Estimated by a model fitted to DFT

Compound & System & Functional & Remark & Result \\
\hline
m-HfO$_2$ & $\mathrm{La_{Hf}}$-$\mathrm{N_{i}}$ associate & ML-estimated hybrid DFT (HSE06) & shallow levels aren't counted & trap level E$_t$ − E$_v$ (2−/4−) 3.92 eV \\
baddeleyite (ZrO$_2$) & $\mathrm{Sr_{Zr}}$-$\mathrm{Ta_{Zr}}$ associate & surrogate hybrid DFT (HSE06) & shallow levels aren't counted & trap level E$_t$ − E$_v$ (+/−) 1.09 eV \\